Estimates for ideal, clean interfaces

Crystal & Functional & Remark & Result \\
\hline
Cr5B3 (112) on RuAl (111) & estimated r2SCAN+rVV10 & - & separation work 5.38 J/m² \\
Sr (001) deposited on GaN (10−10) & estimated r2SCAN+rVV10 & this method failed its lab check & ideal work of separation (W_sep) 1.58 J/m² \\
I4/m Hf5Te4(110) on P63/mcm Ti5Si3(10-10) & estimated r2SCAN+rVV10 & - & separation work 2.44 J/m² \\
Tc (10-10) on KLaS2 (10-14) & estimated r2SCAN+rVV10 & this method failed a lab check: work of separation & separation work 1.63 J/m² \\
HfGe2 (001) on tetragonal MoO2 (101) & estimated r2SCAN+rVV10 & - & separation work 2.08 J/m² \\
SrNb4O6 (001) on NbIr (100) & estimated r2SCAN+rVV10 & - & separation work 2.44 J/m² \\
K2UO4 (001) on OsP2 (010) & estimated r2SCAN+rVV10 & - & separation work 0.34 J/m² \\
AuSn (0001) on SrMg2As2 (0001) & estimated r2SCAN+rVV10 & this method failed a lab check: work of separation & separation work 1.87 J/m² \\
Ni2Si (100) on LaPb3 (110) & estimated r2SCAN+rVV10 & - & separation work 2.32 J/m² \\
Ni3Ge (111) on Al (111) & estimated r2SCAN+rVV10 & - & separation work 3.28 J/m² \\
TaIr3 (100) on Zr3Te (100) & estimated r2SCAN+rVV10 & - & separation work 4.52 J/m² \\
CoB (210) on MgSe (100) & estimated r2SCAN+rVV10 & this method failed a lab check: work of separation & separation work 1.21 J/m² \\
NbAs (001) on CdBr2 (0001) & estimated r2SCAN+rVV10 & this method failed a lab check: work of separation & separation work 1.07 J/m² \\
Im-3m Na(110) on P3221 SiO2(10-11) & estimated r2SCAN+rVV10 & this method failed a lab check: work of separation & separation work 2.37 J/m² \\
P63/mmc Cr2AlC(10-10) on I-42m Cu2ZnGeSe4(101) & estimated r2SCAN+rVV10 & this method failed a lab check: work of separation & separation work 1.54 J/m² \\
TaAs (103) on rhombohedral Ga2O3 (01-12) & estimated r2SCAN+rVV10 & this method failed a lab check: work of separation & separation work 1.02 J/m² \\
K(110) on W-ended WC(0001) (tungsten carbide structure) & estimated r2SCAN+rVV10 & this method has passed no lab check, and failed one on pairs that react & ideal work of separation (W_sep) 1.04 J/m² \\
RuAl (100) on Pd (111) & estimated r2SCAN+rVV10 & - & separation work 4.52 J/m² \\
Pt2Si3 (10-10) on AlB2-type YSi2 (10-10) & estimated r2SCAN+rVV10 & - & separation work 1.92 J/m² \\
Ta4N5 (100) on ScTe (10-10) & estimated r2SCAN+rVV10 & - & separation work 1.62 J/m² \\
NiSi2 (111) on Mo2N (100) & estimated r2SCAN+rVV10 & - & separation work 2.73 J/m² \\
R-3 ZnGeO3(0001) on F-43m GaSb(111)B & estimated r2SCAN+rVV10 & - & separation work 0.96 J/m² \\
Co2MnSn (110) on rhombohedral BaTiO3 (11-20) & estimated r2SCAN+rVV10 & this method failed a lab check: work of separation & separation work 1.61 J/m² \\
AlB2-type YSi2 (10-10) on VRh3 (110) & estimated r2SCAN+rVV10 & - & separation work 4.67 J/m² \\
LaRh (010) on NbIr3 (110) & estimated r2SCAN+rVV10 & - & separation work 3.81 J/m² \\
BaPd (111) on ScGe (001) & estimated r2SCAN+rVV10 & - & separation work 1.63 J/m² \\
Fd-3m TiW(100) [bcc (100)] on P6/mmm ThIr5(0001) & estimated r2SCAN+rVV10 & - & separation work 5.88 J/m² \\
YbIn (100) on tetragonal BaTiO3 (100) & estimated r2SCAN+rVV10 & this method failed a lab check: work of separation & separation work 2.58 J/m² \\
Fm-3m NbN(100) on Pm-3m MgAu(111) & estimated r2SCAN+rVV10 & - & separation work 1.47 J/m² \\
Er (10-10) on LaRh2 (100) & estimated r2SCAN+rVV10 & - & separation work 3.47 J/m² \\
MgAl2O4 (110) on HoAuSn (110) & estimated r2SCAN+rVV10 & - & separation work 1.55 J/m² \\
R-3m Pt2Te3(0001) on I4/mmm TiGa3(101) & estimated r2SCAN+rVV10 & - & separation work 1.2 J/m² \\